A fitted model's guesses for materials that may not exist.

hexagonal La1 Sr6 Zn4 (20-21) in P-6m2, #187
functional: ML-r²SCAN
γ_surf: 0.52 J m-2

cubic C1 Ru3 Th1 (1 0 0) in Pm-3m, #221
functional: ML-r²SCAN+rVV10
γ_surf: 2.47 J m-2

tetragonal Ni9 Si1 (1 1 3) in P4/mmm, #123
functional: ML-r²SCAN
γ_surf: 2.16 J m-2

cubic Br1 Mg16 Se15 (1 0 0) in I-43m, #217
functional: ML-GGA-PBEsol
γ_surf: 0.51 J m-2

Na2MgSnTe4 in I-42m, (100) surface
functional: ML-r²SCAN
γ_surf: 0.20 J m-2

cubic Al2 Sc3 (2 1 1) in I-43m, #217
functional: ML-r²SCAN
γ_surf: 1.43 J m-2

orthorhombic PbAl2O4 (lead aluminate) in Cmcm, #63, (1 1 1)-oriented surface
functional: ML-r²SCAN
γ_surf: 0.91 J m-2

monoclinic As1 Ca2 In1 O6 (0 0 1) in P2_1/c, #14
functional: ML-r²SCAN
γ_surf: 1.30 J m-2

rhombohedral Cr1 Cu3 Fe2 (10-14) in R-3m, #166
functional: ML-r²SCAN
γ_surf: 1.97 J m-2

trigonal As1 Mg1 P1 Sn1 (11-20) in P3m1, #156
functional: ML-r²SCAN
γ_surf: 0.69 J m-2

Al2AsP in C2, (10-1) surface
functional: ML-r²SCAN
γ_surf: 0.94 J m-2

tetragonal Hg1 Pd2 Zr6 (1 1 2) in I4/mmm, #139
functional: ML-r²SCAN
γ_surf: 1.74 J m-2

rhombohedral Bi53 O1 (11-20) in R3m, #160
functional: ML-r²SCAN
γ_surf: 0.31 J m-2

triclinic Cs15 Mn1 Se48 (1 0 1) in P1, #1
functional: ML-r²SCAN+rVV10
γ_surf: 0.21 J m-2

tetragonal Cu1 Ga3 Sm1 (1 1 6) in I4mm, #107
functional: ML-r²SCAN
γ_surf: 1.19 J m-2

monoclinic Cd4 Ge4 K8 S15 Sb1 (3 0 -1) in Cm, #8
functional: ML-r²SCAN
γ_surf: 0.27 J m-2